{"formula": "Ga₂S₃ (gallium(III) sulfide)", "sg": "P3m1", "case": "300 K", "xc": "ML-r2SCAN+rVV10", "isotopically pure lattice thermal conductivity [W/(m K)]": 11.5}